compound & functional & unrelaxed work of separation [J/m²] \\
\hline
h-BN monolayer supported on Ni(100) & ML-r²SCAN+rVV10 & 0.8 \\
SnS monolayer supported on Zn(10$\bar{1}$0) & ML-r²SCAN+rVV10 & 0.5 \\
monolayer SnO on Nb(110) & ML-r²SCAN+rVV10 & 1.6 \\
monolayer HfSe2 on RuAl(110) & ML-r²SCAN+rVV10 & 1.2 \\
monolayer BiOBr on Cu3Au(111) & ML-r²SCAN+rVV10 & 0.4 \\
monolayer GaSe on TiS2 & ML-r²SCAN+rVV10 & 0.2 \\
PtTe$_{2}$ monolayer supported on Au(111) & ML-r²SCAN+rVV10 & 0.9 \\
WSe$_{2}$ monolayer supported on Rh(100) & ML-r²SCAN+rVV10 & 1.4 \\
monolayer MoTe2 on RuAl(110) & ML-r²SCAN+rVV10 & 1.5 \\
SnSe monolayer supported on ZrN(100) & ML-r²SCAN+rVV10 & 1.3 \\
monolayer SnS on VSe2 & ML-r²SCAN+rVV10 & 0.4 \\
MoSi$_{2}$N$_{4}$ monolayer supported on Sn(100) & ML-r²SCAN+rVV10 & 0.3 \\
GaSe monolayer supported on ZrTe$_{2}$ & ML-r²SCAN+rVV10 & 0.2 \\
antimonene monolayer supported on NiSi$_{2}$(111) & ML-r²SCAN+rVV10 & 0.8 \\
monolayer Bi2Se3 on Pd(111) & ML-r²SCAN+rVV10 & 1.6 \\
monolayer MoSSe (S side down) on Sn(100) & ML-r²SCAN+rVV10 & 0.4 \\